Surrogate-model predictions for possibly hypothetical materials (not calculations):

CsHgSb [Pm]
functional: ML-r²SCAN+rVV10
isotopically pure average lattice thermal conductivity at room temperature (r2SCAN, BTE): 0.5 W/(m·K)

Cs2CuP [#63], at a temperature of 300 K
functional: ML-r²SCAN
lattice contribution to thermal conductivity in the isotopically pure limit: 0.8 W/(m·K)

PbFe3O(PO4)3 [#11], at a temperature of 300 K
functional: ML-r²SCAN+U
lattice contribution to thermal conductivity in the isotopically pure limit: 1.7 W/(m·K)

NaCa2AlSe4 [#31], at a temperature of 300 K
functional: ML-r²SCAN+rVV10
lattice contribution to thermal conductivity in the isotopically pure limit: 1.6 W/(m·K)

Na2Se [Fm-3m]
functional: ML-r²SCAN
isotopically pure average lattice thermal conductivity at room temperature (r2SCAN, BTE): 5 W/(m·K)

Mg3HgGe2Se8 [#5]
functional: ML-r²SCAN
isotopically pure average lattice thermal conductivity at room temperature (r2SCAN, BTE): 1.5 W/(m·K)

ZnAlMoS4 [Imm2], at 300 K
functional: ML-r²SCAN+rVV10
lattice contribution to thermal conductivity in the isotopically pure limit: 16 W/(m·K)

Cs5SnSi2P [#166], temperature: 300
functional: ML-r²SCAN+rVV10
isotopically pure average lattice thermal conductivity at room temperature (r2SCAN, BTE): 0.4 W/(m·K)

Tm3ONSe2 [#12], at a temperature of 300 K
functional: ML-r²SCAN
lattice contribution to thermal conductivity in the isotopically pure limit: 5 W/(m·K)

BaSr2Hf2O9 [#167], at a temperature of 300 K
functional: ML-r²SCAN
lattice contribution to thermal conductivity in the isotopically pure limit: 2.4 W/(m·K)

TiAg8SnPb15O23 [#23]
functional: ML-r²SCAN
isotopically pure average lattice thermal conductivity at room temperature (r2SCAN, BTE): 0.9 W/(m·K)

CaMn2Al6Te12 [#111], at a temperature of 300 K
functional: ML-r²SCAN+rVV10
lattice contribution to thermal conductivity in the isotopically pure limit: 2.7 W/(m·K)

YZn2BiSbAuO9 [#2]
functional: ML-r²SCAN
isotopically pure average lattice thermal conductivity at room temperature (r2SCAN, BTE): 3.0 W/(m·K)

BiIrSe [P213], at 300 K
functional: ML-r²SCAN
lattice contribution to thermal conductivity in the isotopically pure limit: 12 W/(m·K)

Na3ZnSbO5 [#148], at a temperature of 300 K
functional: ML-r²SCAN
lattice contribution to thermal conductivity in the isotopically pure limit: 4 W/(m·K)

Si2Ta2O9 [P6322], temperature: 300
functional: ML-r²SCAN
isotopically pure average lattice thermal conductivity at room temperature (r2SCAN, BTE): 6 W/(m·K)